KCuSe (Cmcm), bromine dopant on a selenium site (BrSe), at the defect's most favorable μ limit by ML-r2SCAN+rVV10 with HSE06 band edges (remark: further charges may be stable) -> formation energy (charge -1, Fermi level at VBM) 4.1 eV